Rough figures, taken from calculations and perturbed at random

Q: What does approximate HSE06 give for the B_Si substitutional defect as a nearest neighbour of B on the Si sublattice in 4H-SiC (space group P63mc)?
A: The transition level above valence band (-1/-2) is 0.87 eV.

Task: estimate the approximate HSE06 result for Ge at a site normally held by Y as a nearest neighbour of a single O vacancy in cubic Y2O3 (space group Ia-3).
Answer: thermodynamic charge transition level (+3/+1) from the valence band 2.08 eV

Task: estimate the approximate HSE06 result for a vacant O site with a single Y atom replacing Ge as its nearest neighbour in quartz-type GeO2 (remark: a lower state of Y_Ge–v_O(+2) may be missing).
Answer: ε(+2/+1) − E_V 0.8 eV

Q: What does approximate HSE06 give for La on Hf's site next to Ta on Hf's site in monoclinic HfO2 (space group P21/c)?
A: The 0/-1 thermodynamic level (from VBM) is 4.83 eV.

Task: estimate the approximate HSE06 result for the nearest-neighbour configuration of a vacant W site and Mo on the W sublattice in tungstenite (WS2) (space group P63/mmc) (remark: Mo_W–v_W(-3) may not be converged).
Answer: transition level above valence band (-2/-3) 1.89 eV

Q: What does approximate HSE06 give for a complex of substitutional P on the Si sublattice and Si on the Hf site in zircon-type HfSiO4?
A: The transition level above valence band (0/-1) is 5.46 eV.

Q: What does approximate HSE06 give for N on As's site next to O on As's site in zinc-blende GaAs (space group F-43m) (remark: the host may rearrange around N_As–O_As(-1))?
A: The location of ε(+1/-1) above the valence band edge is 0.99 eV.

Q: What does approximate HSE06 give for the O vacancy beside substitutional Al on the Zr sublattice in monoclinic ZrO2 (space group P21/c)?
A: The transition level above valence band (+1/0) is 4.39 eV.

Task: estimate the approximate HSE06 result for Hf at a La site beside F on the O site in hexagonal La2O3.
Answer: transition level above valence band (-1/-2) 5.55 eV

Q: What does approximate HSE06 give for the first-neighbour pair formed by the O vacancy and a vacant O site in Si2N2O (space group Cmc21)?
A: The transition level for +2/0 relative to the VBM is 1.03 eV.

Task: estimate the approximate HSE06 result for Li on the Ga site next to a missing O atom in β-Ga2O3.
Answer: ε(+1/0) above the valence band maximum 0.61 eV

Q: What does approximate HSE06 give for P substituting for Si beside C replacing a Si atom in beta-Si3N4 (space group P63/m) (remark: C_Si–P_Si(-5) can rearrange into a lower defect; C_Si–P_Si(-5) has rearranged away from the named sites; the host may rearrange around C_Si–P_Si(-5); C_Si–P_Si(-5) may not be converged; some electrons of C_Si–P_Si(-5) may be the host's own)?
A: The transition level above valence band (-3/-5) is 5.44 eV.